# Learned estimates of DFT results for real and hypothetical materials

[ML-r2SCAN+rVV10] Bi in R-3m, dilute Al solute: dissolution energy from the elemental solute = 0.83 eV
[ML-DFT (r2SCAN)] Ta₆Si in Cmmm: resistivity ρ at 300 K = 67 uOhm cm
[an ML model of the study of adsorption in HSE06+D4 (starting from r2SCAN's structures)] Ta₃V₁₅Co₁₂Mo₉W in Im3̄m, (211) surface: energy change on hydrogen adsorption using the HSE06 hybrid functional with Grimme's D4 dispersion = -1.19 eV
[ML-DFT (r2SCAN)] K₉Ga₂SiGe₃Te₁₄ in Pc: bulk modulus K = 15.4 GPa
[ML-RPBE] PrRu₂Al in Pmma, (001) surface: energy of hydrogen adsorption with the revised Perdew–Burke–Ernzerhof (RPBE) functional = -0.42 eV
[ML-r2SCAN+rVV10] amorphous Sb₁₉Se₇₀Si₁₁ (remark: a learned potential made the glass): gravimetric density = 4.44 g/cc
[ML-DFT (r2SCAN)] Ti₆CuSe₂ in P6̄2m: shear elastic modulus = 73 GPa
[ML-r2SCAN+U] CoTa2O6 in P42/mnm, (001) surface: surface energy σ = 1.40 J/m²
[ML-r2SCAN with HSE06 band edges] AcAlF₆ in R3̄m, Cl at the F position (Cl_F) (remark: further charges may be stable): ε(1+/0) − Ev = 1.93 eV
[ML-DFT (r2SCAN)] Cs₃SO₃F₃ in R3: estimated electronic band gap = 5.25 eV
[ML-DFT (r2SCAN)] MgAl₂GeN₄ in Pmn2₁, (110) surface: ionization potential = 5.18 eV
[ML-r2SCAN+rVV10 with HSE06 band edges] CoHg₂AlSe₄ in I4̄, H at an interstitial site (Hᵢ) (remark: further charges may be stable): ε(1+/0) − Ev = 1.07 eV
[an ML model of a dielectric-dependent hybrid with spin–orbit coupling] β-Al0.75Ga1.25O3/β-Al1.25Ga0.75O3 on β-Al0.5Ga1.5O3(001) (remark: this method failed a lab check): barrier height for holes going from β-Al₀.₇₅Ga₁.₂₅O₃ to β-Al₁.₂₅Ga₀.₇₅O₃ = 0.14 eV
[an ML model of a dielectric-dependent hybrid with spin–orbit coupling] SrSn0.25Ti0.75O3/Ba0.5Ca0.5ZrO3 on La0.5Y0.5Ga0.25Sc0.75O3(001) (remark: this method failed a lab check): barrier height for holes going from SrSn₀.₂₅Ti₀.₇₅O₃ to Ba₀.₅Ca₀.₅ZrO₃ = 0.46 eV
[ML-r2SCAN+rVV10] CdZn2BeTe4 in Pmn21, (100) surface: surface energy σ = 0.40 J/m²
[ML-DFT (r2SCAN)] Si (elemental silicon) in I4₁/amd, Ge at infinite dilution: dissolution energy from the elemental solute = 0.25 eV